Estimated by a model fitted to DFT

Within ML-estimated r2SCAN meta-GGA, the Li–vacancy pair moving on the Al sublattice in aluminium arsenide (net charge -5) is found to have a migration barrier of 1.64 eV. The Co–vacancy pair moving on the C sublattice in 3C-carborundum (singly positive) was studied in estimated r2SCAN meta-GGA, where its migration barrier equals 5.38 eV.